Source of all values: a machine-learned model estimating the named method's output, not calculations or measurements. Some random noise has been added.

Turning to the carbon–tin complex (C<sub>i</sub>–Sn<sub>Si</sub>) in zinc-blende Si<sub>0.5</sub>Ge<sub>0.5</sub> (F-43m, no. 216, an ordered alloy), the surrogate HSE binding energy E<sub>b</sub> for neutral defects (> 0 is attractive) amounts to 0.3 eV.
Using surrogate r²SCAN, we find that the dopant segregation energy (best interface site relative to the semiconductor interior, negative if the interface is preferred) for one Zn atom in place of a host Ge atom at the boundary between Ge(001) and a film of HfSn (relaxed from COD 2310242) (remark: an idealized interface) is -1.4 eV.
Going by surrogate HSE, the Eb (energy released on pairing) for neutral pair from neutral constituents for the vacancy–tin complex (Va_{La}–Sn_{Al}) in rhombohedral lanthanum aluminate should be 4.0 eV.
System: a single B interstitial at the boundary between Si(001) and a film of Pb (fcc) (remark: an idealized interface); functional: surrogate r²SCAN; dopant segregation energy (best interface site relative to the semiconductor interior, negative if the interface is preferred): about -1.9 eV.
Using surrogate HSE, we find that the binding energy of the complex for neutral defects (positive = bound) for an Ag–Na defect pair (Ag_i–Na_Si) in Si is 2.77 eV.
